Estimates, from a fitted model

ML-estimated Poisson's ratio
Al₃H₂NI: 0.23
SrCa2Si3O9: 0.27
In₁.₁₁Pt₂.₈₉: 0.35
La0.76Ho2.24NbO7: 0.27
Gd₀.₉₇La₀.₀₃: 0.25
K₄O₆: 0.31
SnAl: 0.28
Ti₀.₉₆Zr₀.₀₄C₀.₈₆N₀.₁: 0.18